Machine-learning estimates, not calculations

compound & symmetry & case & functional & remark & transition level above valence band (-2/-3) [eV] \\
\hline
monoclinic HfO2 & P21/c & Ag on Hf's site next to La on Hf's site & ML-predicted HSE06 hybrid DFT & shallow levels aren't counted & 2.25 \\